ML estimates for real and hypothetical materials.

We ran ML-r²SCAN with hybrid band edges on a-Ga2O3 on a Ga2AsP substrate (remark: a learned potential made the glass; this method failed a lab check) and found that its electron barrier height is -0.51 eV.